Machine-learning estimates, not calculations

Q: What does estimated r2SCAN+rVV10 give for tetragonal magnesium silicon arsenide (001) grown on cubic cobalt(II,III) oxide (100)?
A: The work of separation is 3.72 J/m².

Task: estimate the estimated r2SCAN+rVV10 result for hexagonal lead iodide (0001) grown on tetragonal magnesium hydride (101).
Answer: work of separation 0.15 J/m²